Surrogate-model predictions for materials that may not exist (not calculations).

interface between Be(0001) and VSi-terminated A15-structured V3Si(001) by ML-r2SCAN+rVV10 (remark: this method failed a lab check) => work of interfacial separation per unit area 3.70 J/m2
TaMoN/CdSe(0001) stack by ML-r2SCAN with HSE06 band edges (remark: this method failed a lab check) => n-type barrier height -0.35 eV
tetragonal Sn (tin) in I4_1/amd, dilute Ga solute by ML-DFT-r2SCAN => heat of solution with respect to the pure elemental solute 0.26 eV
interface between Pt(111) and Ti-terminated 312 MAX-structured Ti3SiC2(0001) by ML-r2SCAN+rVV10 (remark: this method failed a lab check) => work of interfacial separation per unit area 6.14 J/m2
AlP0.1875As0.8125/InP0.3125As0.6875 heterostructure (substrate: GaAs(110)) by ML-HSE06 + spin-orbit coupling (remark: this method failed a lab check) => conduction band discontinuity ΔEc (positive if higher in InAs0.6875P0.3125) -0.50 eV
tetragonal SrCu4P2 in P4_2/mnm by ML-PBEsol + spin-orbit coupling => resistivity ρ at 300 K 21.1 uOhm cm
monoclinic Ti2N (dititanium nitride) in P2_1/c by ML-r2SCAN+rVV10 (remark: without LO-TO splitting) => top zone-centre optical mode 627 cm-1
ZnO in P63mc, Mn on Zn's site by ML-r2SCAN with HSE06 band edges (remark: further charges may be stable) => charge-state transition level (+/0) referenced to the VBM 1.27 eV
monoclinic Mg2NbPt3Sb3 in Cc by ML-DFT-r2SCAN (remark: without LO-TO splitting) => top zone-centre optical mode 268 cm-1
Rb3Al2P3 in P21/m by ML-r2SCAN+rVV10 => estimated bandgap energy 1.92 eV
rhombohedral NaSmSe2 in R-3m, point defect Mg_Na by ML-DFT-HSE06 (remark: further charges may be stable; 4f levels left out) => charge-state transition level (+/0) referenced to the VBM 2.53 eV
orthorhombic BeSiN2 (beryllium silicon nitride) in Pna2_1, temperature: 300 by ML-DFT-r2SCAN => isotope-pure κph at room temperature, averaged over directions (BTE, r2SCAN) 156 W/mK
trigonal Cs2SnBrCl5 in P3m1 by ML-r2SCAN+rVV10 => estimated bandgap energy 2.47 eV
cubic NbCrRuZn in F-43m, (100) facet by ML-DFT-r2SCAN => work function Φ 3.81 eV
cubic Mg3N2 (magnesium nitride) in Ia-3, point defect Li_i by ML-r2SCAN with HSE06 band edges (remark: further charges may be stable) => charge-state transition level (+/0) referenced to the VBM 2.71 eV
orthorhombic Ba3Zn3Ga8 in Immm, (011) facet by ML-DFT-r2SCAN => γ_surf 0.66 J/m2
a-Pr0.6Si0.4O1.7/4H-SiC interface by ML-r2SCAN with hybrid band edges (remark: a learned potential made the glass; this method failed a lab check; 4f levels left out) => conduction-band offset ΔEc (Pr0.6Si0.4O1.7 relative to 4H-SiC) 1.37 eV
orthorhombic Nb3Mo3B4 in Amm2 by ML-DFT-r2SCAN => E_f -0.64 eV per atom
triclinic Tl2U3O8(IO3)4 in P-1 by ML-DFT-r2SCAN => shear modulus 14.9 GPa
TiO2 in Pbca, F on O's site by ML-DD-RSH-CAM (remark: further charges may be stable) => charge-state transition level (+/0) referenced to the VBM 4.14 eV
Ca3AsN(100) [Pnma] deposited on AlTi4N3(0001) [P6_3/mmc] by ML-r2SCAN+rVV10 (remark: this method failed a lab check) => interface separation energy 1.60 J/m2
monoclinic Cs3Ca2NpSe6 in C2/m by ML-DFT-HSE06 => estimated bandgap energy 1.41 eV
Zn0.9375Cd0.0625O/GaN heterostructure (substrate: AlN(0001)) by ML-HSE06 + spin-orbit coupling (remark: this method failed a lab check) => conduction band discontinuity ΔEc (positive if higher in GaN) 0.59 eV
RbScO2 in R-3m by ML-DFT-HSE06 => ε∞ 3.54